ML-DFT (r2SCAN) predicts that W3I7 [P21/c] has an ion-clamped dielectric constant (r²SCAN) of 5.88.
ML-DD-RSH-CAM gives Ga on the Zn site (Ga_Zn) in Zn3Ga2Se6 [R3] (remark: further charges may be stable) a (−1/0) defect level above the top of the valence band of 2.68 eV.
ML-DFT (r2SCAN) predicts that Mn at infinite dilution in Sc [P6/mmm] has a ΔH_sol (elemental solute reference) of 0.23 eV.
ML-DFT (r2SCAN) predicts that Mn at infinite dilution in Hg [I4/mmm] has a ΔH_sol (elemental solute reference) of 0.29 eV.
ML-DFT (r2SCAN) gives CoHf2Ag4 [I4/mmm] a formation energy from the elements of -0.03 eV per atom.
ML-DFT-PBEsol gives Ta10Cu3BS4 [R-3] a shear modulus of elasticity of 88 GPa.
ML-DFT (r2SCAN) predicts that Ho3NS3 [C2/c] has a formation energy from the elements of -2.34 eV per atom.
ML-DFT (r2SCAN) predicts that a (11-23) slab of LiAu3 [R-3m] has a surface energy per unit area of 0.84 J/m2.